1. Zr18Ni10Rh5 [C2/m]: ML-DFT (r2SCAN) vibrational contribution to the free energy at 298 K -30 meV/atom
2. trigonal BaSiTeO6 [P312]: ML-DFT (r2SCAN) maximum piezoelectric energy-harvesting figure of merit (FOM) 1.75 GPa
3. monoclinic InZrCuGe3 [P21]: ML-DFT (r2SCAN) α_s (opaque sample) 37.9 %
4. BaYS2F [P4/nmm]: ML-r²SCAN with spin–orbit coupling valence-band spin splitting Δ_v 0.00 meV